GaAs0.875Sb0.125/Al0.375Ga0.625P on In0.375Al0.625As(001) / ML-HSE06 + SOC (remark: this method failed a lab check) / electron barrier from the first layer into the second: 0.12 eV
Si (silicon) (space group Fd-3m), aluminum substitutional (Al_Si), at the allowed chemical potentials that minimize its formation energy / ML-r²SCAN with HSE06 band edges (remark: further charges may be stable) / formation energy with Fermi level in mid gap: 0.84 eV
SrHf(CN2)3 (space group R3) / ML-r2SCAN / hole mass: 2.18 m_e
amorphous Mg68La17Y15 oxide / ML-r²SCAN+rVV10 (remark: a learned potential made the glass) / formation energy: -3.15 eV/atom
amorphous Si:H (18 at.% H, 2.096 g/cc) / ML-r2SCAN (remark: a learned potential made the glass) / static dielectric constant: 13.6
(0 1 0) GeOBr2 surface (space group Imm2) / ML-r²SCAN+rVV10 / ionization potential: 7.34 eV
DyRe2 (space group P63/mmc) / ML-PBEsol / resistivity at 300 K: 54 μΩ cm
(2 0 1) Zn4Cr2Co2Pd5Au surface (space group P-1) / ML-r2SCAN / work function: 4.59 eV
Sc12Co6In (space group Im-3) / ML-r2SCAN / bulk modulus: 76 GPa
amorphous Sr-Ag-Ge (29 at.% Ag and 5 at.% Ge, balance Sr) / ML-r²SCAN with HSE06's shift (remark: a learned potential made the glass; this method failed a lab check) / predicted Tauc gap: 1.69 eV
P63/mmc Sr(0001) on Fm-3m BaF2(111) / ML-r²SCAN+rVV10 (remark: this method failed a lab check) / work of separation: 0.46 J/m²
ZnTe/ZnCdTe (Zn content 93.75%) interface, coherently strained to (110)-oriented InP / ML-HSE06 + SOC (remark: this method failed a lab check) / hole barrier from the first layer into the second: -0.02 eV
Pu2Fe2O7 (space group Fd-3m) / ML-r²SCAN+U and HSE06 / electronic permittivity: 5.70
In0.625Al0.375As0.625Sb0.375/CdSeTe (Te content 12.5%) interface, coherently strained to (001)-oriented GaSb / ML-HSE06 + SOC (remark: this method failed a lab check) / hole barrier from the first layer into the second: 0.81 eV
(2 -1 0) SrCaZr2S3O3 surface (space group P-1), from the bulk band edges / ML-HSE06 / ionization potential: 6.14 eV
MoNiC2 (space group Amm2), neutral Ni vacancy, Ni-rich / ML-r2SCAN / defect formation energy: 1.45 eV